Estimates, from a fitted model

Columns: ML-estimated band gap [eV]; ML-estimated bulk modulus [GPa]; ML-estimated volume per atom [Å³]; ML-estimated formation enthalpy [eV/atom]
Sr2AgGeHO4 is 3.15 70 14.51 -2.07
DyPb2I2NO8 is 2.92 45.1 16.81 -1.25
Li0.1Zn1.55Ge0.45Ga0.9N3 is 2.67 170 11.50 -0.43
Li3Tm2Bi2P5O20 is 4.22 80 12.34 -2.61
Mn0.4Co0.6Br2 is 3.85 17.5 26.4 -0.89
Cs2Ge3SeS3 is 2.20 16.7 30.5 -0.78
Er3Sn3O10F is 4.74 192 12.40 -2.95
Mn3Al2O8 is 1.89 165 10.38 -2.55
Tb3ZnIn2B3S13 is 2.49 66 20.0 -1.23
Al3CoSiTmO9 [Pnma] is 3.88 194 10.00 -3.21
SrLi4Fe2O6 is 2.48 88 11.03 -2.18
Cs2Nd4HfAg2S10 is 1.93 49.9 26.2 -1.81
Ba(Y19O29)2 is 5.90 146 14.99 -3.93
K6BaNa3Ho3Cl20 is 6.55 20.1 28.8 -2.46
Cs2HgS1.85Se0.15 is 3.04 16.3 37.2 -1.03
BaY2S4 [Fddd] is 2.99 63 25.7 -2.45
Al(SmS2)3 is 2.69 73 22.6 -2.13
GeC0.2Se0.8 [Pnma] is 1.35 29.0 23.1 -0.08
Ni2.95Fe0.05Ga2Si6S18 is 1.76 38.8 19.82 -0.78
Gd3MoBr3O6 is 2.82 76 17.20 -2.87
Rb0.25Tl0.75H2I3O9 is 3.77 27.3 14.81 -0.61
SrHOBr is 5.75 29.9 19.29 -2.24
CuSnO2 is 1.72 70 14.78 -1.27
NiSn(BO3)2 is 4.18 168 9.39 -2.19
ClPd3Se4 is 0.81 42.3 21.6 -0.35
SrSnGeO5 is 4.26 106 13.48 -2.40
Zn3Ga2S6 is 3.34 64 20.3 -0.95
Na0.3Li2.7Bi [Fm-3m] is 0.63 28.1 19.82 -0.59
Ag1.8I0.2O2 is 1.23 76 13.91 -0.20
Ag0.05K0.95AlGe2O6 is 5.01 89 13.07 -2.39
AgScSe1.8C0.2O8 is 3.88 57 13.98 -1.44
Rb2PdP2S6 is 2.12 15.2 26.7 -0.80